Output of a DFT surrogate.

We ran ML-r²SCAN+rVV10 on the (100) surface plane of barium metatantalate (BaTa2O6) (space group Pbam, #55) and found that its γ_surf is 1.13 J m⁻².
When the (102) surface plane of FeTiGe2 (space group P21, #4) is calculated with ML-r²SCAN, the work function Φ is 4.47 eV.
We ran ML-DD-RSH-CAM on Nb on Y's site in YNbO4 (space group C2/c) (remark: further charges may be stable) and found that its transition level ε(+/0) measured from the VBM is 4.74 eV.
When the (02-21) surface plane of PtMg2Si3 (space group R-3m, #166) is calculated with ML-r²SCAN, the work function Φ is 4.25 eV.
We ran ML-r²SCAN+rVV10 with HSE06 band edges on a zircon-type HfSiO4 (101)/cubic SrCl2 (110) stack and found that its band offset VBM(HfSiO4) − VBM(SrCl2) is -0.08 eV.
When the Li_Zn defect in Be2ZnSe3 (space group Cc, #9) is calculated with ML-r²SCAN with HSE06 band edges (remark: further charges may be stable), the acceptor ionization energy (0/-) is 0.21 eV.
When KTaO3/AgTa0.25Sb0.75O3 on LaLu0.75Y0.25O3(001) is calculated with an ML model of a dielectric-dependent hybrid + spin-orbit coupling (remark: this method failed a lab check), the band offset CBM(AgTa0.25Sb0.75O3) − CBM(KTaO3) is -1.25 eV.
We ran ML-r²SCAN on amorphous Zr67Nb33 oxide (remark: a learned potential made the glass) and found that its ε_s is 23.9.
We ran ML-r²SCAN with HSE06's shift on melt-quenched amorphous (SrO)0.446(ZrO2)0.29(HfO2)0.228(Al2O3)0.036 (remark: a learned potential made the glass; this method failed a lab check) and found that its predicted optical gap E_opt from Tauc extrapolation is 5.34 eV.
We ran ML-r²SCAN+U on Co2Cr3SbP6O24 (space group Cmmm, #65) and found that its bulk modulus B is 160 GPa.
When Sr2Au6InSi (space group P-3) is calculated with ML-r²SCAN, the shear elastic modulus is 17.5 GPa.
We ran ML-r²SCAN on the (001) surface plane of FeZrSi (space group Pnma, #62) and found that its H adsorption energy (r2SCAN) is -1.02 eV.